- YRu3O (space group Pm-3m, cubic): ML-r2SCAN resistivity at 300 K 18 μΩ cm
- SrHg3 (space group P6_3/mmc, hexagonal): ML-r2SCAN resistivity at 300 K 39 μΩ cm
- Zr5MgN6 (space group C2/m, monoclinic): ML-r2SCAN resistivity at 300 K 24 μΩ cm
- MgCu2Si (space group I4_1/amd, tetragonal): ML-r2SCAN resistivity at 300 K 11 μΩ cm
- CoPdIn3 (space group P3m1, trigonal): ML-PBEsol resistivity at 300 K 19 μΩ cm
- Sn4InSe3 (space group Pm-3m, cubic): ML-r2SCAN resistivity at 300 K 51 μΩ cm
- Sc3Ta2WC6 (space group C2/m, monoclinic): ML-r2SCAN resistivity at 300 K 37 μΩ cm
- GaP2 (space group Pa-3, cubic): ML-r2SCAN resistivity at 300 K 35 μΩ cm
- Y7GeRhSe5 (space group Pca21): ML-r2SCAN resistivity at 300 K 80 μΩ cm
- Nb10SnOsW (space group F-43m): ML-r2SCAN resistivity at 300 K 54 μΩ cm
- CaPdAl9 (space group P63/mmc): ML-PBEsol + SOC resistivity at 300 K 20 μΩ cm
- Hf2NiC2 (space group P6_3/mmc, hexagonal): ML-r2SCAN resistivity at 300 K 27 μΩ cm
- Lu2Ni3B6 (space group Cmmm): ML-r2SCAN resistivity at 300 K 25 μΩ cm
- PdBi (space group P6_3/mmc, hexagonal): ML-PBEsol + SOC resistivity at 300 K 13 μΩ cm
- CaLa2Al2 (space group I4/mmm): ML-r2SCAN resistivity at 300 K 102 μΩ cm
- SmCoIn5 (space group P4/mmm, tetragonal): ML-r2SCAN resistivity at 300 K 14 μΩ cm